A fitted model's guesses for materials that may not exist:

NbWIrPt in Pmmm, orthorhombic was studied in ML-r²SCAN, from the Fermi surface, where its average plasma frequency ωp equals 6.72 eV.
MgNi₆Zn₅ in Cmmm, orthorhombic was studied in ML-r2SCAN meta-GGA, where its Drude plasma frequency equals 5.61 eV.
Ba₂LaPd₉ in R3̄m, rhombohedral was studied in ML-r2SCAN meta-GGA, where its Drude plasma frequency equals 2.36 eV.
Within ML-r2SCAN meta-GGA, GeFeN₂ in C2/c, monoclinic is found to have a Drude plasma frequency of 1.71 eV.
Zr₅Ag in P4/mmm, tetragonal was studied in ML-r2SCAN meta-GGA, where its Drude plasma frequency equals 3.70 eV.
Ag₂ZnRu₆ in C2/m, monoclinic was studied in ML-r2SCAN meta-GGA, where its Drude plasma frequency equals 3.88 eV.
Within ML-r2SCAN meta-GGA, CaCu₂Pd₂N in R3m, rhombohedral is found to have a Drude plasma frequency of 3.75 eV.
TiFeSi in Pnma was studied in ML-r2SCAN meta-GGA, where its Drude plasma frequency equals 1.62 eV.